Properties predicted by machine learning for possibly hypothetical materials.

Crystal, Space group, Case, Theory, Remark, Result
Ba2AgSb, Fm-3m, O-for-Sb substitution, ML-hybrid DFT (HSE06), further charges may be stable, transition level above valence band (+1/0) 0.26 eV
Au2Ca13O16, C2/m, (0 0 1)-oriented surface, ML-r2SCAN+U+rVV10, -, ionization potential 4.83 eV
MgHPO3·6H2O, R3, -, ML-r2SCAN+rVV10, -, hole mass 15.2 m_e
YPaO4, C2/m, at a temperature of 300 K, ML-r2SCAN+rVV10, -, isotopically pure lattice thermal conductivity 10.8 W/(m K)
GaAs/GaAs0.5625P0.4375 on In0.375Ga0.625As(001), -, -, ML-HSE06 with spin–orbit coupling, this method failed a lab check, electron barrier from the first layer into the second 0.23 eV
Sc2Ni3Al, R-3m, -, ML-DFT (r2SCAN), -, predicted band gap 0.00 eV
Th2PS2 homobilayer, -, -, ML-r2SCAN+rVV10, this method failed a lab check, work of separation 0.305 J/m²
amorphous Ga69Al31 oxide, -, -, ML-DFT (r2SCAN), a learned potential made the glass, static dielectric constant 10.4
non-crystalline Al-La-Hf-O (cation ratio Al:La:Hf = 34:34:32), -, -, ML-DFT (r2SCAN), a learned potential made the glass, static dielectric constant 17.8
Sr9Hf5Ti4O27, P23, -, ML-r2SCAN and HSE06, -, static dielectric constant 68
CaTiPd6, P4/mmm, -, ML-DFT (r2SCAN), -, predicted band gap 0.00 eV
Be31ZnC16, I-43m, -, ML-DFT (r2SCAN), -, predicted band gap 1.54 eV